Surrogate-model predictions

surrogate HSE06 gives a Cu atom at an interstitial site beside Nb in place of one Hf atom in monoclinic HfO2 (remark: shallow levels aren't counted) a E(0/-2) − E_VBM of 5.13 eV.
ML-HSE06 gives one Be atom in place of a host Si atom immediately neighbouring the Te-on-Si substitution in 4H-SiC (remark: shallow levels aren't counted) a ε(+1/0) above the valence band maximum of 0.3 eV.
ML-predicted HSE06 predicts that N on Al's site next to N on Al's site in wurtzite AlN (remark: shallow levels aren't counted) has an energy of the +3/+2 transition above the valence band top of 0.19 eV.
estimated HSE06 gives the Te_O-F_i complex in cubic Y2O3 (remark: shallow levels aren't counted) a +2/+1 thermodynamic level (from VBM) of 1.21 eV.
estimated HSE06 predicts that N substituting for O with N at a site normally held by O as its nearest neighbour in rutile SnO2 (remark: shallow levels aren't counted) has a ε(+2/0) referenced to the valence band edge of 1.85 eV.
ML-predicted HSE06 gives the Na_Ga substitutional defect and the N monovacancy side by side in wurtzite GaN (remark: shallow levels aren't counted) a +1/-1 level, VBM-referenced of 1.31 eV.
surrogate HSE06 predicts that a vacancy of O next to interstitial Ni in β-Ga2O3 in C2/m (remark: shallow levels aren't counted) has a position of the +2/+1 level above the VBM of 2.63 eV.
surrogate HSE06 predicts that a complex of iron on the zirconium site and tellurium at an oxygen site in monoclinic ZrO2 in P21/c (remark: shallow levels aren't counted) has a ε(+5/+4) above the valence band maximum of 0.62 eV.
ML-HSE06 predicts that a complex of a S_O substitution and a N_i interstitial in cubic Sc2O3 (remark: shallow levels aren't counted) has an energy of the -1/-2 transition above the valence band top of 4.35 eV.
ML-estimated HSE06 predicts that C on La's site next to C on La's site in hexagonal La2O3 in P-3m1 (remark: shallow levels aren't counted) has a transition level above valence band (0/-2) of 3.8 eV.